Machine-learning estimates, not calculations

Formula	Theory	Remark	Work of separation (WoS) [J/m2]
film of GdSb(100) [Fm-3m] on BAs(100) [F-43m]	ML-predicted r2SCAN+rVV10	this method failed a lab check: work of separation	1.4
film of BaPdS2(110) [Cmcm] on BaSnO3(110) [Pm-3m]	ML-predicted r2SCAN+rVV10	-	0.8
film of Hf2S(10-12) [P6_3/mmc] on HfSe2(0001) [P-3m1]	ML-predicted r2SCAN+rVV10	this method failed a lab check: work of separation	1.7
film of WC(10-11) [P-6m2] on ZrW2(100) [Fd-3m]	ML-predicted r2SCAN+rVV10	-	5